Surrogate-model predictions

- corundum (Al2O3), Cu on Al's site next to In on Al's site: surrogate HSE06 (remark: shallow levels aren't counted) transition level above valence band (+1/0) 0.61 eV
- monoclinic HfO2, single K atom replacing Hf as a nearest neighbour of a single Li interstitial: surrogate HSE06 (remark: shallow levels aren't counted) transition level above valence band (+2/+1) 0.73 eV
- baddeleyite (ZrO2), Na on Zr's site next to interstitial O: surrogate HSE06 (remark: shallow levels aren't counted) transition level above valence band (0/-1) 1.21 eV
- zinc-blende InP, substitutional Cu on the In sublattice paired with a Li interstitial: estimated HSE06 (remark: shallow levels aren't counted) energy of the 0/-1 transition above the valence band top 0.13 eV
- wurtzite AlN, Be_Al substitutional defect adjacent to a single Cl interstitial: estimated HSE06 (remark: shallow levels aren't counted) E(-1/-2) − E_VBM 4.12 eV
- ceria (CeO2) [Fm-3m], 1NN complex of a single Ge atom replacing Ce with substitutional Ba on the Ce site: estimated HSE06 (remark: shallow levels aren't counted) energy of the 0/-1 transition above the valence band top 1.17 eV
- Hf0.5Zr0.5O2 in hafnia's polar orthorhombic form, with Hf and Zr in alternate (001) planes, vacancy of Zr next to a vacancy of Zr: surrogate HSE06 (remark: shallow levels aren't counted) transition level above valence band (-6/-8) 2.58 eV
- wurtzite BeO [P63mc], complex of Li on the Be site and Nb replacing a Be atom: ML-predicted HSE06 (remark: shallow levels aren't counted) -1/-2 level relative to the VBM 8.12 eV
- cubic GaAs, substitutional Ti on the Ga sublattice next to a vacancy on the Ga site: ML-predicted HSE06 (remark: shallow levels aren't counted) ε(0/-1) referenced to the valence band edge 0.19 eV
- diamond cubic Si, In_Si-Zn_Si pair: surrogate HSE06 (remark: shallow levels aren't counted) +1/0 level relative to the VBM 0.01 eV
- wurtzite ZnO, O interstitial beside a S atom occupying an O site: surrogate HSE06 (remark: shallow levels aren't counted) location of ε(+4/+3) above the valence band edge 0.28 eV
- β-SiC, complex of a Be_Si substitution and a Co_i interstitial: estimated HSE06 (remark: shallow levels aren't counted) transition level above valence band (0/-1) 1.71 eV
- diamond, C_i-Cu_i pair: ML-HSE06 (remark: shallow levels aren't counted) ε(+1/0) above the valence band maximum 1.87 eV
- wurtzite GaN, Ti on Ga's site next to Zr on Ga's site: estimated HSE06 (remark: shallow levels aren't counted) ε(+2/+1) above the valence band maximum 2.33 eV
- α-quartz SiO2 [P3221], Al_Si-Li_i pair: estimated HSE06 (remark: shallow levels aren't counted) +1/0 charge-state transition energy above the VBM 0.31 eV
- germanium, S_Ge-Cr_i pair: estimated HSE06 (remark: shallow levels aren't counted) transition level for +1/0 relative to the VBM 0.59 eV
- fluorite CaF2, Si on Ca's site next to interstitial F: ML-predicted HSE06 (remark: shallow levels aren't counted) -1/-3 charge-state transition energy above the VBM 9.01 eV
- bixbyite Sc2O3, Si in place of one Sc atom paired with a Zn_Sc substitution: surrogate HSE06 (remark: shallow levels aren't counted) +1/0 ionization level above the VBM 0.99 eV
- bulk 2H-MoS2, Y on the Mo sublattice as a nearest neighbour of the Zn_Mo substitutional defect: surrogate HSE06 (remark: shallow levels aren't counted) position of the -2/-3 level above the VBM 1.3 eV
- β-Si3N4 [P63/m], lanthanum in place of one silicon atom beside substitutional silver on the silicon sublattice: ML-HSE06 (remark: shallow levels aren't counted) transition level above valence band (+1/0) 0.57 eV
- quartz-type GeO2, vacant O site as a nearest neighbour of a single C atom replacing O: surrogate HSE06 (remark: shallow levels aren't counted) ε(-1/-2) referenced to the valence band edge 4.71 eV
- tungstenite (WS2) [P63/mmc], complex of bromine replacing a sulfur atom and an O_i interstitial: estimated HSE06 (remark: shallow levels aren't counted) thermodynamic +1/-1 level above the valence band 0.62 eV
- rutile SnO2, Al_Sn substitutional defect paired with interstitial Cr at nearest-neighbour distance: ML-estimated HSE06 (remark: shallow levels aren't counted) +2/+1 thermodynamic level (from VBM) 2.04 eV
- zircon, ZrSiO4, K_i interstitial beside a Cd atom occupying a Si site: ML-predicted HSE06 (remark: shallow levels aren't counted) 0/-1 level, VBM-referenced 1.42 eV
- zinc-blende AlAs, 1NN complex of a vacancy on the As sublattice with a single H interstitial: ML-predicted HSE06 (remark: shallow levels aren't counted) +2/0 thermodynamic level (from VBM) 0.83 eV